Q: What does ML-r²SCAN+rVV10 give for Zr(CN2)2 (Pbcn)?
A: The calculated density is 2.7 g cm⁻³.

Task: estimate the ML-DFT-r2SCAN result for FrCr6Si10S2 (No. 38).
Answer: calculated density 4.8 g cm⁻³

Q: What does ML-DFT-r2SCAN give for Sr2SnGeRh2W3 (P4/mmm)?
A: The calculated density is 10 g cm⁻³.

Q: What does ML-DFT-r2SCAN give for Ba2GaGe (barium gallium germanide) (No. 11)?
A: The calculated density is 5.0 g cm⁻³.

Task: estimate the ML-DFT-r2SCAN result for AlPt4Rh4W3 (P4mm).
Answer: calculated density 17 g cm⁻³

Task: estimate the ML-DFT-r2SCAN result for Cu4N3Al (R-3m).
Answer: calculated density 6.0 g cm⁻³

Q: What does ML-DFT-r2SCAN give for SrYPd2P2 (strontium yttrium palladium phosphide) (No. 164)?
A: The calculated density is 6.2 g cm⁻³.

Q: What does ML-DFT-r2SCAN give for CsHf6Ti10Te2 (cesium hafnium titanium telluride) (No. 115)?
A: The calculated density is 7.8 g cm⁻³.

Q: What does ML-DFT-r2SCAN give for manganese(II) niobate (No. 9)?
A: The calculated density is 5.1 g cm⁻³.

Task: estimate the ML-DFT-r2SCAN result for TmYO2Cl2 (P3m1).
Answer: calculated density 5.4 g cm⁻³

Q: What does ML-DFT-r2SCAN give for AuCoGaSe3 (Cmcm)?
A: The calculated density is 7.3 g cm⁻³.

Q: What does ML-DFT-r2SCAN give for La6Ni5Pt (Immm)?
A: The calculated density is 8.1 g cm⁻³.

Task: estimate the ML-DFT-r2SCAN result for K3Sr2SbSe2S4 (Cmc21).
Answer: calculated density 3.2 g cm⁻³

Q: What does ML-r²SCAN+U give for Sr6MgFe2MoO14 (No. 12)?
A: The calculated density is 5.3 g cm⁻³.

Q: What does ML-r²SCAN+D4 give for GaSi2Te6 (C2/m)?
A: The calculated density is 5.2 g cm⁻³.

Task: estimate the ML-DFT-r2SCAN result for La3Pd4As4 (Immm).
Answer: calculated density 8.1 g cm⁻³